TiW(110) [bcc (110)] on mercuric iodide (001), lattice match 2 was studied in ML-r2SCAN+rVV10 with HSE06 band edges (remark: this method failed a lab check), where its Schottky barrier height for electrons equals 0.2 eV. Ca2Rh5GeB2 [P-3m1] was studied in ML-r²SCAN, where its G-modulus equals 83 GPa. Within ML-r2SCAN with HSE06's shift, amorphous GeSiSe (atomic ratio Ge:Si:Se = 5:18:77) (remark: a learned potential made the glass; this method failed a lab check) is found to have an estimated Tauc gap energy ET of 1.8 eV. Within ML-r²SCAN, a neutral S vacancy in Y2S3 [Fddd] (S-rich) is found to have a ΔEf of 4.7 eV. KLuO2 [R-3m] was studied in ML-r²SCAN, where its direction-averaged phonon thermal conductivity of the isotopically pure crystal at 300 K from the Boltzmann transport equation with r2SCAN equals 10 W/m-K. Ti3AlSbO9 [P42nm] was studied in ML-r2SCAN+U and HSE06, where its ε(0) equals 58. Within ML-r2SCAN+rVV10 with HSE06 band edges, the praseodymium oxyiodide (001)/CuRhO2(10-14) heterointerface (remark: 4f levels left out) is found to have a band offset VBM(PrOI) − VBM(CuRhO2) of -1.4 eV. Within ML-HSE06, MgPtTeO6 [P-31c] is found to have an estimated band-gap energy of 3.9 eV.